Surrogate-model predictions

Compound	Theory	Remark	Ideal work of separation [J/m²]
Pd<sub>3</sub>S(001)/Cu<sub>2</sub>GeTe<sub>3</sub>(010) interface	surrogate r2SCAN+rVV10	-	1.5
TiSi<sub>2</sub>(010) [Cmcm]/B<sub>6</sub>P(10-11) interface	surrogate r2SCAN+rVV10	this method failed a lab check: work of separation	3.2
SrTiO<sub>3</sub>(110)/CuInO<sub>2</sub>(11-20) interface	surrogate r2SCAN+rVV10	-	1.4
Ta<sub>5</sub>Ge<sub>3</sub>(110)/Ta<sub>3</sub>Al<sub>2</sub>C(110) interface	surrogate r2SCAN+rVV10	-	4.6
I4/mmm NbGa3(112) on R-3m CaCN2(01-12)	surrogate r2SCAN+rVV10	this method failed a lab check: work of separation	0.8
P63/mmc V2AlC(0001) on Pm-3m YPt3(111)	surrogate r2SCAN+rVV10	-	5
Y<sub>5</sub>Ge<sub>3</sub>(10-10)/CuAl<sub>2</sub>(110) interface	surrogate r2SCAN+rVV10	-	2.4
Sr(001)/C-terminated Ti<sub>3</sub>AlC(111) stack	surrogate r2SCAN+rVV10	this method has passed no lab check, and failed one on pairs that react	2.2